These calculated values have been blurred a little, so none is exact

Crystal & Symmetry & System & Functional & Remark & Result \\
\hline
AlN & - & Mg–C defect pair ($\mathrm{Mg_{Al}}$–$\mathrm{C_{N}}$) & approximate DFT-HSE06 & C_N–Mg_Al(+5) can rearrange into a lower defect; C_N–Mg_Al(+5) may not be converged; C_N–Mg_Al(+4) can rearrange into a lower defect; C_N–Mg_Al(+4) may not be converged & (5+/4+) transition level above the valence band -0.16 eV \\
diamond cubic Si & Fd-3m & Pt on Si's site next to interstitial Na & approximate DFT-HSE06 & - & (0/1-) acceptor level above the valence band 0.89 eV \\
C-type Y$_2$O$_3$ & - & Si at the Y position ($\mathrm{Si_{Y}}$) & approximate DFT-HSE06 & - & (1+/1-) transition level above the valence band 4.67 eV \\
β-Ga2O3 & C2/m & N on O's site next to Zn on Ga's site & approximate DFT-HSE06 & - & (0/1-) acceptor level above the valence band 2.86 eV \\
α-Al$_2$O$_3$ & - & vacancy–C defect pair ($\mathrm{V_{O}}$–$\mathrm{C_{O}}$) & approximate DFT-HSE06 & the host may rearrange around C_O–v_O(-2); the host may rearrange around C_O–v_O(-3); a lower state of C_O–v_O(-3) may be missing & (2-/3-) triple acceptor level above the valence band 7.89 eV \\
HfO2 & Pca21 & Al on Hf's site next to Y on Hf's site & approximate DFT-HSE06 & the host may rearrange around Al_Hf–Y_Hf(+2); the host may rearrange around Al_Hf–Y_Hf(+1) & (2+/1+) double donor level above the valence band 0.45 eV \\
A-type La$_2$O$_3$ & - & H–Sr defect pair ($\mathrm{H_{i}}$–$\mathrm{Sr_{La}}$) & approximate DFT-HSE06 & - & (0/2-) transition level above the valence band 3.2 eV \\
GaN & - & P–Fe defect pair ($\mathrm{P_{N}}$–$\mathrm{Fe_{Ga}}$) & approximate DFT-HSE06 & - & (1+/0) donor level above the valence band 0.65 eV \\
β-Si$_3$N$_4$ & - & vacancy–Hf defect pair ($\mathrm{V_{N}}$–$\mathrm{Hf_{Si}}$) & approximate DFT-HSE06 & - & (0/1-) acceptor level above the valence band 3.23 eV \\
zinc-blende AlAs & F-43m & O on As's site next to O on As's site & approximate DFT-HSE06 & the host may rearrange around O_As–O_As(0); the host may rearrange around O_As–O_As(-2) & (0/2-) transition level above the valence band 1.86 eV \\
ordered Hf$_{0.5}$Zr$_{0.5}$O$_2$ & No. 7 & Y–Y defect pair ($\mathrm{Y_{Hf}}$–$\mathrm{Y_{Hf}}$), long-range-ordered alloy & approximate DFT-HSE06 & the host may rearrange around Y_Hf–Y_Hf(+2); the host may rearrange around Y_Hf–Y_Hf(+1) & (2+/1+) double donor level above the valence band 0.41 eV \\
c-BN & - & C–C defect pair ($\mathrm{C_{N}}$–$\mathrm{C_{B}}$) & approximate DFT-HSE06 & at or just beyond a band edge in HSE06 & (0/2-) transition level above the valence band 6.08 eV \\
monoclinic ZrO2 & P21/c & Si on Zr's site next to interstitial O & approximate DFT-HSE06 & - & (1+/0) donor level above the valence band 1.08 eV \\
InGaZnO4 & P2/m & vacancy of In next to a vacancy of O, an ordered alloy & approximate DFT-HSE06 & the host may rearrange around v_In–v_O(+2); a lower state of v_In–v_O(+2) may be missing & (2+/0) transition level above the valence band 0.63 eV \\
4H-SiC & No. 186 & S–O defect pair ($\mathrm{S_{C}}$–$\mathrm{O_{C}}$) & approximate DFT-HSE06 & - & (2+/1+) double donor level above the valence band 2.65 eV \\
α-quartz GeO2 & P3121 & Al on Ge's site next to P on Ge's site & approximate DFT-HSE06 & the host may rearrange around Al_Ge–P_Ge(-2); Al_Ge–P_Ge(-2) may not be converged; at or just beyond a band edge in HSE06 & (0/2-) transition level above the valence band 5.67 eV \\
low quartz (SiO$_2$) & - & Sn–C defect pair ($\mathrm{Sn_{Si}}$–$\mathrm{C_{O}}$) & approximate DFT-HSE06 & C_O–Sn_Si(+3) may not be converged; C_O–Sn_Si(+2) may not be converged; the host may rearrange around C_O–Sn_Si(+2) & (3+/2+) triple donor level above the valence band -0.46 eV \\
cubic Sc$_2$O$_3$ & - & Zr–Si defect pair ($\mathrm{Zr_{Sc}}$–$\mathrm{Si_{Sc}}$) & approximate DFT-HSE06 & - & (2+/1+) double donor level above the valence band 5.01 eV \\
C & No. 227 & S–As defect pair ($\mathrm{S_{C}}$–$\mathrm{As_{C}}$) & approximate DFT-HSE06 & As_C–S_C(+1) has rearranged away from the named sites; the host may rearrange around As_C–S_C(+1) & (2+/1+) double donor level above the valence band 1.33 eV \\